At the ML-HSE06 level, the (010) surface of Zn3W2O9 (space group P21/m) (from the bulk band edges) shows an ionisation energy of 8.1 eV.
According to ML-r2SCAN+U, the (1 0 0) facet of Dy₂MnTcO₆ (space group P2₁/c, no. 14) (from the bulk band edges) (remark: 4f levels left out) has an ionisation energy of 3.9 eV.
At the ML-HSE06 level, the (0001) facet of β-ZrNCl (from the bulk band edges) shows an ionisation energy of 7.2 eV.
At the ML-r2SCAN level, the (01-1) surface of Cu9O2(AsO4)4(OH)2 (space group P-1) (from the bulk band edges) shows an ionisation energy of 6.7 eV.
According to ML-r2SCAN+U, the (01-12) surface of Ra2Bi2NiTe2O12 (space group R-3) (from the bulk band edges) has an ionisation energy of 5.4 eV.
At the ML-HSE06 level, the (1 1 0) facet of PbSi₂O₆ (space group C2/c, no. 15) (from the bulk band edges) shows an ionisation energy of 8.3 eV.
According to ML-r2SCAN, the (001) surface of Ca6Cu7F26 (space group Immm) (from the bulk band edges) has an ionisation energy of 7.2 eV.
At the ML-HSE06 level, the (1 0 0) facet of Ca₂EuTaO₆ (space group R-3, no. 148) (from the bulk band edges) shows an ionisation energy of 6.6 eV.
According to ML-HSE06, the (1 1 0) facet of Ca₃Ti₂O₇ (space group P4₂/m, no. 84) (from the bulk band edges) has an ionisation energy of 5.9 eV.
According to ML-r2SCAN, the (1 0 0) facet of Rb₂CdH₄ (space group Pnma, no. 62) (from the bulk band edges) has an ionisation energy of 4.5 eV.
At the ML-r2SCAN level, the (1 0 0) facet of K₃BiO₃ (space group I-43m, no. 217) (from the bulk band edges) shows an ionisation energy of 3.6 eV.
According to ML-HSE06, the (101) surface of CuBi2F12 (space group P-1) (from the bulk band edges) has an ionisation energy of 11.0 eV.